Predictions of a model fitted to DFT (not first-principles results)

According to ML-r²SCAN, the AlP (001)/CaGe interface has an interface energy of 0.0 J/m².

According to an ML model of a learned potential, amorphous Sb22As13S44Te21 has a density of 4.4 g/cm³.

At the ML-r²SCAN level, Fe68Co16B16 metallic glass (remark: a learned potential made the glass; the modulus is about 15% above a fully relaxed glass's) shows a Young's modulus of 168 GPa.

At the ML-r²SCAN level, a neutral vacant S site in Y8GeSe3S4 (No. 166) (S-rich) shows a formation energy of 4.9 eV.

At the ML-r²SCAN, quasi-harmonic to first order level, Re4OsN (No. 25) shows a mean linear thermal expansion at 300 K by r2SCAN of 5 10⁻⁶/K.

According to ML-r²SCAN+U, ZnFe2Si3F18 (No. 59) (remark: without LO-TO splitting) has a highest zone-center phonon of 876 cm⁻¹.

At the ML-r²SCAN+rVV10 level, GaVSe3 (No. 15) shows a hole mass of 2.1 m_e.

According to ML-HSE06, CdIr2S4 (Fd-3m) has an estimated band gap of 2.1 eV.